Surrogate-model predictions

| formula | space group | system | theory | migration barrier [eV] |
|---|---|---|---|---|
| 4H-silicon carbide | - | interstitial barium (Baᵢ) diffusion, charge state +2 | surrogate HSE06 hybrid DFT | 2.38 |
| zircon-type ZrSiO₄ | - | interstitial sulfur (Sᵢ) diffusion, charge state -2 | surrogate HSE06 hybrid DFT | 0.36 |
| monoclinic zirconia | - | interstitial tungsten (Wᵢ) diffusion, charge state +4 | ML-predicted r2SCAN meta-GGA | 2.47 |
| GaN | P63mc | Cd migration by the interstitial mechanism, wurtzite, charge +2 | ML-estimated r2SCAN meta-GGA | 1.05 |